ML estimates for real and hypothetical materials (not first-principles results).

We ran ML-r2SCAN+rVV10 on Ca₇Sb₃Ag₂ [Cmmm, No. 65] and found that its hyperbolic bandwidth is 0.10 eV. We ran ML-r2SCAN on Ca4Ag2Zn [R-3m] and found that its hyperbolic bandwidth is 0.00 eV. We ran ML-r2SCAN on In2Ta6Si [P4/mmm] and found that its hyperbolic bandwidth is 0.00 eV. When Ca₄As₃S [P1, No. 1] is calculated with ML-r2SCAN, the hyperbolic bandwidth is 0.22 eV.